To the reader: each result here is what a machine-learned model estimates the named functional would give, not a calculation or measurement. Some random noise has been added.

Turning to a vacancy of O next to Cu on Ti's site in tetragonal SrTiO3 (I4/mcm), the ML-predicted HSE06 binding energy (positive if they attract) (between neutral defects) amounts to 5.2 eV.
The table lists the ML-predicted HSE06 binding energy for neutral pair from neutral constituents (> 0 is attractive) for a vacancy of Sc next to Cl on O's site in cubic Sc2O3 (Ia-3) as 6.25 eV.
ML-predicted HSE06 binding energy (positive if they attract) (between neutral defects) for Mn on Si's site next to interstitial Li in diamond cubic Si (Fd-3m): 1.68 eV.
The ML-predicted r2SCAN result for the bulk-to-interface segregation energy of the V/SiGe(110) interface with the S_Si substitutional defect (remark: an idealized interface) is -3.23 eV.
The predicted total complex binding energy (summed formation energies of the neutral constituents minus that of the neutral cluster) for a vacancy decorated with three S on adjacent substitutional sites in diamond-cubic Ge (Fd-3m), using ML-predicted HSE06, is 6.6 eV.
For a substitutional Al impurity neighboring a substitutional Bi impurity in diamond cubic Si, we find the ML-predicted HSE06 association energy for neutral pair from neutral constituents (isolated defects minus complex) to be 1.7 eV.
Within ML-predicted r2SCAN, the separation energy per unit area (after relaxation, impurity kept on the side that minimizes the energy) for the Ir(111)/Ti-terminated Mn5Si3-type Ti<sub>5</sub>Si<sub>3</sub>(10-11) stack with an amount of phosphorus equivalent to 0.58 ML between the layers (remark: not checked against measurements) comes to 2.8 J m⁻².
We consider the Pt-Sr pair (Pt(Ge)–Sr(Ge)) in zinc blende SiGe (alloy with ordered site occupancy), for which the ML-predicted HSE06 binding energy of the complex (neutral pair from neutral constituents, energy cost of separating the pair) is 1.1 eV.
